Mg$_{2}$ThSiN$_{4}$ [P3$_{1}$21]
functional: ML-r2SCAN
remark: without LO-TO splitting
ω$_{max}$(Γ): 895 cm-1